Values estimated by a neural network for materials that may not exist:

When hexagonal Na2Li2SnPbF12 (P63/mmc, No. 194) is calculated with ML-DFT-r2SCAN, the electron effective mass is 1.06 electron masses.
We ran ML-DFT-r2SCAN on tetragonal Np6TeS2O6 (I4/mmm, No. 139) and found that its electron effective mass is 1.30 electron masses.